Estimates, from a fitted model

ML-estimated refractive index
Sr0.8Ba0.2LiF2.8O0.1 (Pm-3m) 1.49
Li0.6Sn2Sb0.02As1.98 3.96
barium cobalt erbium oxide (Ba2CoEr2O6) 2.02
Al2Ge4O14Pb3 (P321) 1.97
CaSe4Cl2 2.31
BiIn6Se10 3.05
SnAlI2O2F3 2.06
NaTbP2H2CS7 2.16
SrLi3C2ClO6 1.59
Zn3Fe2Si3O12 (Ia-3d) 1.94
HgN1.98C0.02H6Cl2 1.74
neodymium sodium beryllium fluoride (NdNaBeF6) 1.43
Cr2Sb2O11 2.06
Cu(LaF4)2 1.55
VPH4O3 1.83
RbV3S2O12 (P63) 1.82
aluminum yttrium nitride (Al0.79Y0.21N) 2.21
rubidium neodymium titanium oxide (RbNdTiO4) 2.07
FeGa2H12S2O14 1.61
MnGe0.7Te0.3O3 1.89
RbBrCl2 1.69
cesium palladium chloride (CsPdCl3) 1.90
cesium potassium bromide (Cs0.92K0.08Br) 1.67
La3Ho9SiNi2S22 2.65
IrTl2Tb3Cs9Cl24 1.69
Co2La2GeSe7 3.07
NH4ZnF3 1.46
magnesium calcium oxide (Mg0.32Ca0.68O) 1.82
BaHP0.98V0.02O4 1.61
Pr3F2S2TaO4 2.25
CdSe0.03S0.97 (P6_3mc) 2.35
cesium aluminum tungsten oxide (CsAlW2O8) 1.74